Estimated by a model fitted to DFT

- Pbcn V2C(110) on I4/mmm In(001): surrogate r2SCAN+rVV10 work of separation 3.28 J m-2
- TaC(100) covered by HoTl(110): surrogate r2SCAN+rVV10 work of separation 2.12 J m-2
- Cu2ZnGeSe4(001) covered by BiOI(001): surrogate r2SCAN+rVV10 work of separation 0.41 J m-2
- K2SnCl6(111) covered by RbLuSe2(0001): surrogate r2SCAN+rVV10 work of separation 0.3 J m-2
- SrZn2P2(0001) covered by V3Sb(111): surrogate r2SCAN+rVV10 (remark: this method failed a lab check: work of separation) work of separation 2.9 J m-2
- Pd(111) on Nb-ended NbB2(0001) (aluminium diboride structure): surrogate r2SCAN+rVV10 (remark: this method has passed no lab check, and failed one on pairs that react) work of separation 5.56 J m-2
- Pa-3 RuS2(100) on Fm-3m RbBr(100): surrogate r2SCAN+rVV10 work of separation 0.3 J m-2
- MgO(100) covered by MgSiAs2(110): surrogate r2SCAN+rVV10 work of separation 0.34 J m-2
- Cmc21 Ag2GeS3(100) on P-3m1 Hf2N2S(0001): surrogate r2SCAN+rVV10 work of separation 0.48 J m-2
- Ag2BaGeS4(100) covered by NbP(001): surrogate r2SCAN+rVV10 (remark: this method failed a lab check: work of separation) work of separation 2.23 J m-2
- PrHg(110) covered by Ta2C(01-11): surrogate r2SCAN+rVV10 work of separation 2.29 J m-2
- I4/mmm TaNi2(001) on R-3m Ba3Nb2O8(0001): surrogate r2SCAN+rVV10 (remark: this method failed a lab check: work of separation) work of separation 0.49 J m-2
- SnO(001) covered by ErAs(100): surrogate r2SCAN+rVV10 (remark: this method failed a lab check: work of separation) work of separation 0.51 J m-2
- Pnma NiGe(011) on Fm-3m ThGe(100): surrogate r2SCAN+rVV10 work of separation 1.93 J m-2
- P63/mmc Ru(10-10) on Pnnm In4Se3(100): surrogate r2SCAN+rVV10 (remark: this method failed a lab check: work of separation) work of separation 2.67 J m-2
- Mo(111) covered by TiB2(10-11): surrogate r2SCAN+rVV10 work of separation 4 J m-2
- Sb2Se3(101) covered by hexagonal Co(10-10): surrogate r2SCAN+rVV10 (remark: this method failed a lab check: work of separation) work of separation 2.12 J m-2
- SeO2(100) covered by CaCO3(0001): surrogate r2SCAN+rVV10 work of separation 0.82 J m-2
- Ag2O3(010) covered by CdZnTe2(100) [zincblende (110)]: surrogate r2SCAN+rVV10 work of separation 1.96 J m-2
- Fm-3m Al(110) on P-421c Pd4Se(100): surrogate r2SCAN+rVV10 work of separation 4.47 J m-2
- Cmcm ZrGe2(021) on P63/mmc C(0001): surrogate r2SCAN+rVV10 work of separation 0.42 J m-2
- NbIr3(110) covered by ScGe(111): surrogate r2SCAN+rVV10 work of separation 4.01 J m-2
- Pmc21 ScAlN2(010) [wurtzite (10-10)] on Aem2 Bi2TeO5(100): surrogate r2SCAN+rVV10 work of separation 1.2 J m-2
- ErMg(100) covered by Nb3Sn(100): surrogate r2SCAN+rVV10 work of separation 3.01 J m-2
- Cu2GeS3(010) covered by SnF4(001): surrogate r2SCAN+rVV10 work of separation 0.18 J m-2
- I4/mmm ZrH2(112) on P63/mmc Co(10-11): surrogate r2SCAN+rVV10 work of separation 2.94 J m-2
- ScVO4(110) covered by MgPd(100): surrogate r2SCAN+rVV10 (remark: this method failed a lab check: work of separation) work of separation 1.44 J m-2
- cubic LaAlO3(110) covered by Au(100): surrogate r2SCAN+rVV10 (remark: this method failed a lab check: work of separation) work of separation 0.89 J m-2
- YbIn(110) covered by VH2(111): surrogate r2SCAN+rVV10 work of separation 2 J m-2
- Si(111) covered by Ge(100): surrogate r2SCAN+rVV10 work of separation 2.22 J m-2
- Fm-3m Co2MnSi(110) on F-43m ZnS(110): surrogate r2SCAN+rVV10 (remark: this method failed a lab check: work of separation) work of separation 1.33 J m-2
- HfSe2(0001) covered by RbN3(101): surrogate r2SCAN+rVV10 work of separation 0.17 J m-2